{"formula": "La4Y2NbW3C15", "sg": "C2/m", "xc": "ML-r2SCAN", "electron-phonon resistivity at 300 K [μΩ-cm]": 92}